Machine-learning estimates (not first-principles results):

ZnYPS in R-3m by ML-r2SCAN+rVV10 -> F_vib including zero-point energy at 100 K 33.2 meV/atom